Surrogate-model predictions

## α-Al2O3, interstitial C atom adjacent to F at a site normally held by O
estimated HSE06 results
association energy for F_O(+1) + C_i(+4) → F_O–C_i(+5): -1.53 eV